Machine-learning estimates, not calculations

Crystal, Space group, System, Theory, Remark, Result
anatase TiO2, -, C at a Ti site next to Mg at a Ti site, ML-HSE06, -, binding energy for C_Ti(0) + Mg_Ti(0) → C_Ti–Mg_Ti(0) 1.06 eV
cubic In2O3, -, nitrogen substituting for oxygen next to sulfur replacing an oxygen atom, ML-HSE06, shallow levels aren't counted, E(+1/-1) − E_VBM 2.43 eV
antiferrodistortive SrTiO3, -, complex of an Ag atom occupying a Ti site and a Zn_Ti substitution, ML-HSE06, shallow levels aren't counted, ε(-1/-3) above the valence band maximum 0.94 eV
fluorite CeO2, -, Ga_Ce-W_Ce pair, ML-predicted HSE06, shallow levels aren't counted, +1/0 thermodynamic level (from VBM) 2.93 eV
bulk hexagonal BN, -, Ga_B-Li_B complex, estimated HSE06, -, binding energy at E_F = mid-gap 0.31 eV
polar orthorhombic HfO2, -, In_Hf-Sr_Hf complex, estimated HSE06, -, neutral binding energy 0.68 eV
hexagonal GaN, -, Be interstitial and W on the Ga sublattice side by side, ML-HSE06, -, binding energy of the neutral pair 1.16 eV
Al2O3, R-3c, "substitutional C on the O sublattice diffusing with a O vacancy in charge state +2, corundum", ML-predicted r2SCAN, -, diffusion barrier 2.58 eV